Surrogate-model predictions

According to surrogate r2SCAN+rVV10, the cubic Nb3Ge(111)/cubic Rb2SnCl6(111) interface (remark: this method failed a lab check: work of separation) has a work of separation of 1.71 J/m².
At the surrogate r2SCAN+rVV10 level, Pm-3m TmIn3(100) on P63/mmc Ti3Al(10-10) shows a work of separation of 2.91 J/m².
According to surrogate r2SCAN+rVV10, the cubic Cu3Au(111)/face-centered cubic Pd(111) interface has a work of separation of 3.84 J/m².
According to surrogate r2SCAN+rVV10, the Ga(010)/MgCO3(10−14) (calcite type) interface (remark: this method failed a lab check: a work of adhesion's change between two substrates) has a work of separation of 0.29 J/m².
At the surrogate r2SCAN+rVV10 level, R-3m Ti8C5(01-15) on F-43m CuI(110) (remark: this method failed a lab check: work of separation) shows a work of separation of 1.48 J/m².
At the surrogate r2SCAN+rVV10 level, the trigonal Sc2C(0001)/rhombohedral AlF3(0001) interface (remark: this method failed a lab check: work of separation) shows a work of separation of 1.86 J/m².
According to surrogate r2SCAN+rVV10, the tetragonal VNi3(001)/cubic YSe(100) interface has a work of separation of 2.19 J/m².
According to surrogate r2SCAN+rVV10, the B3 AlSb(100)/tetragonal Ba3In2O6(001) interface has a work of separation of 1.58 J/m².
At the surrogate r2SCAN+rVV10 level, Pd(001) on TaN-ended TaN(0001) (ε-TaN structure) (remark: this method has passed no lab check, and failed one on pairs that react) shows a work of separation of 2.65 J/m².
At the surrogate r2SCAN+rVV10 level, the fcc Cu(111)/orthorhombic As2O5(101) interface (remark: this method failed a lab check: work of separation) shows a work of separation of 1.55 J/m².
According to surrogate r2SCAN+rVV10, the α-GaGeTe(0001)/orthorhombic SrCaSn(100) interface has a work of separation of 0.53 J/m².
According to surrogate r2SCAN+rVV10, the cubic GaAs(110)/cubic Rb2TeCl6(110) interface has a work of separation of 0.6 J/m².
According to surrogate r2SCAN+rVV10, the Sn(100)/La2SiO5(−101) (X1 oxyorthosilicate type) interface (remark: this method failed a lab check: a work of adhesion's change between two substrates) has a work of separation of 0.52 J/m².
At the surrogate r2SCAN+rVV10 level, the D0a Cu3Al(021)/body-centered cubic W(110) interface shows a work of separation of 3.94 J/m².
According to surrogate r2SCAN+rVV10, Pm-3m Ti3AlN(100) on P-43n Ag3PO4(100) (remark: this method failed a lab check: work of separation) has a work of separation of 3.1 J/m².
At the surrogate r2SCAN+rVV10 level, the tetragonal CoPt(101)/cubic Laves phase LuIr2(100) interface shows a work of separation of 3.57 J/m².
According to surrogate r2SCAN+rVV10, the tetragonal Zr3Te(110)/tetragonal Sn(100) interface has a work of separation of 3.15 J/m².
At the surrogate r2SCAN+rVV10 level, the body-centered cubic W(100)/tetragonal CoSn2(110) interface shows a work of separation of 3.8 J/m².
At the surrogate r2SCAN+rVV10 level, the orthorhombic MoO3(100)/cubic ScPtSb(110) interface shows a work of separation of 1.37 J/m².
At the surrogate r2SCAN+rVV10 level, the orthorhombic Nb2B3(010)/tetragonal ZrAl3(001) interface shows a work of separation of 3.58 J/m².
At the surrogate r2SCAN+rVV10 level, Im-3m Nb(111) on Cmc21 ZrGeTe4(010) (remark: this method failed a lab check: work of separation) shows a work of separation of 2.5 J/m².
At the surrogate r2SCAN+rVV10 level, the body-centered cubic Ta(110)/orthorhombic Cu2GeTe3(121) interface shows a work of separation of 2.79 J/m².
According to surrogate r2SCAN+rVV10, the β-DyH2(110)/tetragonal MoO2(001) interface has a work of separation of 2.54 J/m².
At the surrogate r2SCAN+rVV10 level, Fm-3m LiI(100) on P213 OsSi(100) shows a work of separation of 1 J/m².
According to surrogate r2SCAN+rVV10, Fm-3m TaC(100) on P-3m1 BaMg2P2(0001) (remark: this method failed a lab check: work of separation) has a work of separation of 0.96 J/m².
At the surrogate r2SCAN+rVV10 level, the hexagonal WS2(0001)/tetragonal ZnGeAs2(101) interface shows a work of separation of 0.22 J/m².
At the surrogate r2SCAN+rVV10 level, the tetragonal MoO2(100)/tetragonal Mn2Au(103) interface shows a work of separation of 1.8 J/m².
At the surrogate r2SCAN+rVV10 level, Fm-3m TaC(100) on Cmcm TaB(111) shows a work of separation of 3.14 J/m².
At the surrogate r2SCAN+rVV10 level, the hexagonal WC(10-11)/bct In(110) interface shows a work of separation of 2.46 J/m².
According to surrogate r2SCAN+rVV10, the monoclinic In2Ge2O7(110)/tetragonal Sr2ZnN2(110) interface has a work of separation of 1.17 J/m².
At the surrogate r2SCAN+rVV10 level, the D019 Ti3Al(0001)/cubic BaMoO3(111) interface shows a work of separation of 3.22 J/m².
According to surrogate r2SCAN+rVV10, the tetragonal YSi2(103)/rhombohedral NiS(10-11) interface has a work of separation of 1.79 J/m².